Estimates for ideal, clean interfaces

Task: estimate the estimated r2SCAN+rVV10 result for the Pt₃Sn(111)–CaSnO₃(001) (orthorhombic perovskite type) interface (remark: this method failed a lab check: a work of adhesion's change between two substrates).
Answer: work of separation W_sep 1.4 J m⁻²

Q: What does estimated r2SCAN+rVV10 give for the cubic Fe(110)/hexagonal Zr₂N₂S(0001) interface (remark: this method failed a lab check: work of separation)?
A: The work of separation W_sep is 3 J m⁻².

Task: estimate the estimated r2SCAN+rVV10 result for R-3m Bi4Se3(0001) on Pca21 ZrO2(100) (remark: this method failed a lab check: work of separation).
Answer: work of separation W_sep 0.4 J m⁻²

Q: What does estimated r2SCAN+rVV10 give for the cubic Ca₃PN(100)/cubic PbTe(100) interface?
A: The work of separation W_sep is 1.1 J m⁻².

Q: What does estimated r2SCAN+rVV10 give for Pnma YScO3(100) on Fm-3m KBr(110)?
A: The work of separation W_sep is 0.6 J m⁻².

Q: What does estimated r2SCAN+rVV10 give for Pmmn Cu3Ge(001) on Pnma HfSi(210)?
A: The work of separation W_sep is 2.3 J m⁻².

Task: estimate the estimated r2SCAN+rVV10 result for the cubic Ir(111)/hexagonal TaGe₂(101̄1) interface.
Answer: work of separation W_sep 4.1 J m⁻²

Q: What does estimated r2SCAN+rVV10 give for the monoclinic Ga₄GeO₈(201̄)/cubic ZnS(100) interface?
A: The work of separation W_sep is 0.5 J m⁻².

Task: estimate the estimated r2SCAN+rVV10 result for P6222 NbGe2(0001) on Pnma TiSi(001).
Answer: work of separation W_sep 2.8 J m⁻²

Task: estimate the estimated r2SCAN+rVV10 result for the cubic TaIr₃(111)/cubic MgCu₂(111) interface.
Answer: work of separation W_sep 4.2 J m⁻²

Task: estimate the estimated r2SCAN+rVV10 result for the tetragonal CuInSe₂(110)/orthorhombic LaScO₃(001) interface.
Answer: work of separation W_sep 1.1 J m⁻²

Q: What does estimated r2SCAN+rVV10 give for Cmcm NiB(111) on Fm-3m AgCl(110) (remark: this method failed a lab check: work of separation)?
A: The work of separation W_sep is 1.2 J m⁻².